Surrogate-model predictions

{"compound": "polar orthorhombic HfO2", "system": "As on Hf's site next to F on O's site", "method": "ML-predicted HSE06", "remark": "shallow levels aren't counted", "-2/-4 ionization level above the VBM [eV]": 5.39}
{"compound": "hexagonal BN", "system": "silicon atom occupying a boron site next to a Zr_B substitution", "method": "estimated HSE06", "remark": "shallow levels aren't counted", "transition level above valence band (+1/0) [eV]": 2.83}
{"compound": "wurtzite GaN", "space_group": "P63mc", "system": "Al on Ga's site next to W on Ga's site", "method": "ML-predicted HSE06", "remark": "shallow levels aren't counted", "+2/+1 thermodynamic level (from VBM) [eV]": 1.87}
{"compound": "alpha-quartz SiO2", "space_group": "P3221", "system": "Na on Si's site next to S on O's site", "method": "ML-predicted HSE06", "remark": "shallow levels aren't counted", "-1/-3 level, VBM-referenced [eV]": 5.16}
{"compound": "zinc-blende SiGe", "system": "substitutional barium on the germanium sublattice next to a C_i interstitial, an ordered alloy", "method": "surrogate HSE06", "energy gain upon Ba_Ge(+1) + C_i(+1) → Ba_Ge–C_i(+2) [eV]": 1.18}
{"compound": "wurtzite ZnO", "system": "nearest-neighbor pair of a F interstitial and Li in place of one Zn atom", "method": "ML-predicted HSE06", "neutral binding energy [eV]": 1.51}
{"compound": "2H-WS2", "space_group": "P63/mmc", "system": "Re_W-Se_S complex", "method": "ML-HSE06", "remark": "shallow levels aren't counted", "+1/0 ionization level above the VBM [eV]": 1.02}
{"compound": "4H-SiC", "space_group": "P63mc", "system": "substitutional Pt on the Si site in the first coordination shell of Ge substituting for Si", "method": "ML-predicted HSE06", "remark": "shallow levels aren't counted", "transition level above valence band (-1/-2) [eV]": 2.55}
{"compound": "CdTe", "space_group": "F-43m", "system": "Nb_Cd–V_Cd pair, q = -1, zinc-blende", "method": "ML-predicted r2SCAN", "diffusion barrier [eV]": 1.43}
{"compound": "fluorite CaF2", "system": "nearest-neighbor pair of a Ti atom occupying a Ca site and a Ga atom occupying a F site", "method": "estimated HSE06", "binding energy (positive if they attract) (between neutral defects) [eV]": 3.08}
{"compound": "zircon-type HfSiO4", "system": "nearest-neighbour pair of Zn at a site normally held by Si and substitutional C on the O site", "method": "surrogate HSE06", "binding energy (positive if they attract) (C_O(+6) + Zn_Si(-1) → C_O–Zn_Si(+5)) [eV]": 4.22}
{"compound": "zinc-blende GaP", "system": "interstitial Mn paired with the Zr_Ga substitutional defect at nearest-neighbour distance", "method": "estimated HSE06", "remark": "shallow levels aren't counted", "position of the +1/0 level above the VBM [eV]": 1.47}
{"compound": "bulk 2H-WSe2", "system": "nearest-neighbour configuration of Lu substituting for W and one Ta atom in place of a host W atom", "method": "surrogate HSE06", "remark": "shallow levels aren't counted", "-1/-2 ionization level above the VBM [eV]": 0.8}
{"compound": "monoclinic ZrO2", "system": "substitutional C on the O site as a nearest neighbour of a single W atom replacing Zr", "method": "ML-estimated HSE06", "energy released by the reaction C_O(+4) + W_Zr(+2) → C_O–W_Zr(+6) [eV]": -0.52}
{"compound": "A-La2O3", "system": "Fe interstitial beside F substituting for O", "method": "ML-HSE06", "equilibrium binding energy at mid-gap [eV]": -0.11}
{"compound": "zircon-type ZrSiO4", "system": "B-on-Si substitution and substitutional Fe on the Zr site side by side", "method": "ML-estimated HSE06", "remark": "shallow levels aren't counted", "transition level above valence band (-1/-2) [eV]": 1.94}
{"compound": "InGaZnO4", "space_group": "P2/m", "system": "F on O's site next to interstitial vanadium (V, which isn't a vacancy), an ordered alloy", "method": "ML-HSE06", "remark": "shallow levels aren't counted", "transition level above valence band (+4/+3) [eV]": 1.34}
{"compound": "zinc-blende InP", "system": "gallium on the phosphorus site beside cadmium substituting for indium", "method": "surrogate HSE06", "binding energy (positive if they attract) (Cd_In(-1) + Ga_P(-1) → Cd_In–Ga_P(-2)) [eV]": -0.19}
{"compound": "monoclinic Ga2O3", "system": "vacancy of O next to interstitial Ga", "method": "estimated HSE06", "remark": "shallow levels aren't counted", "E(+5/+3) − E_VBM [eV]": 1.47}
{"compound": "Hf0.5Zr0.5O2 in hafnia's polar orthorhombic form, with Hf and Zr in alternate (001) planes", "system": "Ba_Zr-Mg_Zr pair", "method": "estimated HSE06", "binding energy for E_F pinned at the conduction band's bottom [eV]": -0.3}
{"compound": "zinc-blende GaSb", "system": "complex of Nb in place of one Ga atom and S on the Sb site", "method": "ML-predicted HSE06", "binding energy (positive if they attract) (Fermi level at the conduction band's bottom) [eV]": 0.45}
{"compound": "ZnTe", "system": "Mn_i^+2, zinc-blende", "method": "ML-estimated r2SCAN", "migration barrier [eV]": 0.57}
{"compound": "NiSi2", "space_group": "Fm-3m", "system": "calcium hopping via vacancies, fluorite-type, on Ni's site, paired with a vacancy of Ni", "method": "surrogate r2SCAN", "activation energy for migration [eV]": 3.34}
{"compound": "litharge-type SnO", "system": "In atom occupying a Sn site beside Be replacing a Sn atom", "method": "ML-HSE06", "binding energy (positive if they attract) (Fermi level at the valence band's top) [eV]": 0.16}